Machine-learning estimates, not calculations

surrogate r2SCAN+rVV10 run on rhombohedral In6WO12 (0001)/trigonal PtS2 (0001) junction finished: work of separation = 0.36 J/m²
surrogate r2SCAN+rVV10 run on cubic YB6 (110)/tetragonal CuInS2 (101) junction (remark: this method failed a lab check: work of separation) finished: work of separation = 1.63 J/m²
surrogate r2SCAN+rVV10 run on tetragonal Ba2SnO4 (001)/orthorhombic BaZnF4 (010) junction finished: work of separation = 0.68 J/m²
surrogate r2SCAN+rVV10 run on CrSi2-type NbGe2 (10-10)/cubic PtAl (100) junction finished: work of separation = 2.44 J/m²
surrogate r2SCAN+rVV10 run on orthorhombic ZrGe2 (010)/cubic Cu3NbS4 (100) junction (remark: this method failed a lab check: work of separation) finished: work of separation = 1.5 J/m²
surrogate r2SCAN+rVV10 run on hexagonal Sm (0001)/rhombohedral CuInO2 (01-12) junction (remark: this method failed a lab check: work of separation) finished: work of separation = 3.03 J/m²
surrogate r2SCAN+rVV10 run on La (001)/NbC (110) (rock salt structure) (remark: this method has passed no lab check, and failed one on pairs that react) finished: work of separation = 3.51 J/m²
surrogate r2SCAN+rVV10 run on orthorhombic IrGe (001)/face-centered cubic Au (100) junction finished: work of separation = 2.4 J/m²
surrogate r2SCAN+rVV10 run on orthorhombic ZrTe5 (010)/tetragonal Th2N2Te (101) junction (remark: this method failed a lab check: work of separation) finished: work of separation = 0.52 J/m²
surrogate r2SCAN+rVV10 run on bcc Cs (110)/tetragonal Mo5Si3 (101) junction finished: work of separation = 0.98 J/m²
surrogate r2SCAN+rVV10 run on Ni (111)/TiB (101) (FeB structure) (remark: this method has passed no lab check, and failed one on pairs that react) finished: work of separation = 4.03 J/m²
surrogate r2SCAN+rVV10 run on P6/mmm TaB2(0001) on Pm-3m ThRh3(100) finished: work of separation = 5.99 J/m²
surrogate r2SCAN+rVV10 run on cubic LaSb (100)/D03 LaMg3 (111) junction finished: work of separation = 1.18 J/m²
surrogate r2SCAN+rVV10 run on P-4m2 AlInAs2(100) [zincblende (110)] on F-43m ZrCoBi(100) finished: work of separation = 1.48 J/m²
surrogate r2SCAN+rVV10 run on D03 LaMg3 (110)/antifluorite Ir2P (110) junction finished: work of separation = 3.48 J/m²
surrogate r2SCAN+rVV10 run on tetragonal Ti2N (110)/orthorhombic Pd2B (110) junction finished: work of separation = 4.41 J/m²
surrogate r2SCAN+rVV10 run on cubic Nb3Ge (111)/A15 Nb3Te (111) junction finished: work of separation = 4.58 J/m²
surrogate r2SCAN+rVV10 run on Tl (0001)/In2O3 (110) (bixbyite structure) (remark: this method failed a lab check: a work of adhesion's change between two substrates) finished: work of separation = 1.01 J/m²
surrogate r2SCAN+rVV10 run on hexagonal ZrNi3 (10-10)/D0a Cu3Al (021) junction finished: work of separation = 4.23 J/m²
surrogate r2SCAN+rVV10 run on CoAl (110)/HfO2 (110) (polar orthorhombic hafnia structure) (remark: this method failed a lab check: a work of adhesion's change between two substrates) finished: work of separation = 1.84 J/m²
surrogate r2SCAN+rVV10 run on monoclinic TaSe3 (10-2)/cubic YbHg (110) junction finished: work of separation = 1.71 J/m²
surrogate r2SCAN+rVV10 run on CsCl-type VTc (110)/tetragonal SrGa4 (101) junction finished: work of separation = 3.39 J/m²
surrogate r2SCAN+rVV10 run on orthorhombic HfSi (210)/trigonal HfTe2 (0001) junction finished: work of separation = 0.61 J/m²
surrogate r2SCAN+rVV10 run on Cmcm ScSi(010) on I41/amd TiO2(112) (remark: this method failed a lab check: work of separation) finished: work of separation = 1.87 J/m²